Surrogate-model predictions

According to estimated r2SCAN+rVV10, a film of orthorhombic NiGe(101) on hexagonal Zr₅Si₃(101̄0) has a work of separation W_sep of 3.6 J m-2.
According to estimated r2SCAN+rVV10, a film of tetragonal Fe₂B(001) on cubic Rb₂TeCl₆(100) (remark: this method failed a lab check: work of separation) has a work of separation W_sep of 0.4 J m-2.
At the estimated r2SCAN+rVV10 level, a film of cubic LaTe(100) on NaCl-type NdSb(100) shows a work of separation W_sep of 1.3 J m-2.
According to estimated r2SCAN+rVV10, a film of rhombohedral PtTe(0001) on rhombohedral NaNO₃(0001) (remark: this method failed a lab check: work of separation) has a work of separation W_sep of 0.2 J m-2.
According to estimated r2SCAN+rVV10, a film of face-centered cubic Ni(110) on orthorhombic Si₂CN₄(100) (remark: this method failed a lab check: work of separation) has a work of separation W_sep of 2 J m-2.
According to estimated r2SCAN+rVV10, a film of α-Ta(100) on tetragonal CuAu(101) has a work of separation W_sep of 3.8 J m-2.
According to estimated r2SCAN+rVV10, a film of L21 Co₂MnAl(111) on orthorhombic RuGa₂(001) (remark: this method failed a lab check: work of separation) has a work of separation W_sep of 3.6 J m-2.
According to estimated r2SCAN+rVV10, a film of cubic ZnSe(110) on NaCl-type NaH(100) has a work of separation W_sep of 0.5 J m-2.
At the estimated r2SCAN+rVV10 level, a film of fcc Pt(111) on rhombohedral Bi(0001) shows a work of separation W_sep of 1.6 J m-2.
At the estimated r2SCAN+rVV10 level, Cmce P(010) on Pnma Na2S5(110) shows a work of separation W_sep of 0.2 J m-2.
According to estimated r2SCAN+rVV10, a film of β′-TaRu(110) on orthorhombic SrBi₂Ta₂O₉(100) (remark: this method failed a lab check: work of separation) has a work of separation W_sep of 3.4 J m-2.
At the estimated r2SCAN+rVV10 level, Mg(0001) on top of lithiophosphate-type Li₃PO₄(010) (remark: this method failed a lab check: a work of adhesion's change between two substrates) shows a work of separation W_sep of 0.4 J m-2.
At the estimated r2SCAN+rVV10 level, a film of hexagonal BaAg₅(101̄0) on tetragonal NbAs(101) shows a work of separation W_sep of 2 J m-2.
At the estimated r2SCAN+rVV10 level, a film of tetragonal Si₃Ge(110) [diamond structure (100)] on orthorhombic Sr₃As₄(010) shows a work of separation W_sep of 1.2 J m-2.
According to estimated r2SCAN+rVV10, a film of bcc V(110) on rhombohedral KLaO₂(0001) (remark: this method failed a lab check: work of separation) has a work of separation W_sep of 0.4 J m-2.
According to estimated r2SCAN+rVV10, a film of tetragonal Ti₅Se₄(100) on tetragonal CuGaSe₂(110) (remark: this method failed a lab check: work of separation) has a work of separation W_sep of 0.4 J m-2.
According to estimated r2SCAN+rVV10, a film of cubic ZrC(100) on tetragonal YSi₂(103) has a work of separation W_sep of 2 J m-2.
According to estimated r2SCAN+rVV10, Fm-3m Cu(111) on P4/mmm PdHg(111) has a work of separation W_sep of 2.6 J m-2.
At the estimated r2SCAN+rVV10 level, Pm-3n Mo3Ga(111) on Imm2 Cu2GeTe3(101) shows a work of separation W_sep of 3.3 J m-2.
At the estimated r2SCAN+rVV10 level, a film of tetragonal CoPt(101) on cubic RhSi(110) shows a work of separation W_sep of 3.5 J m-2.
According to estimated r2SCAN+rVV10, a film of cubic ZrB₁₂(111) on hexagonal PbI₂(0001) [4H polytype] (remark: this method failed a lab check: work of separation) has a work of separation W_sep of 0.4 J m-2.
According to estimated r2SCAN+rVV10, Fm-3m PtIn2(111) on R-3m Sr2NI(10-14) (remark: this method failed a lab check: work of separation) has a work of separation W_sep of 0.9 J m-2.
At the estimated r2SCAN+rVV10 level, Pd(111) on MgTiO3(0001) (ilmenite structure) (remark: this method failed a lab check: a work of adhesion's change between two substrates) shows a work of separation W_sep of 1 J m-2.
According to estimated r2SCAN+rVV10, a film of hexagonal Mg(0001) on hexagonal SrTa₄O₁₁(101̄2) (remark: this method failed a lab check: work of separation) has a work of separation W_sep of 1.4 J m-2.